Estimated by a model fitted to DFT

Fm-3m Pb(111) on R-3m Ca2Pt3O8(0001)
functional: ML-predicted r²SCAN+rVV10
remark: this method failed a lab check: work of separation
work of separation: 1.11 J/m²

Pm-3m HoTl(111) on Pm-3m ErMg(110)
functional: ML-predicted r²SCAN+rVV10
work of separation: 2 J/m²